Estimates, from a fitted model

# ML-estimated thermal conductivity λ [W/m·K]; ML-estimated highest optical phonon frequency [meV]
Yb₂Te₃ = 1.2 17
Y₂Pd₂O₇ (C2/m, #12) = 5.9 82
TmBr3 = 1.3 26
InSBr₃ = 0.77 50
NbCo₂Te₂ = 4.3 37
Li₀.₉Na₀.₁Br = 1.1 25
Y₂PtRh₂O₈ = 4.6 84
Zn₀.₉₁Be₀.₀₉Se (F4̄3m, #216) = 5.8 51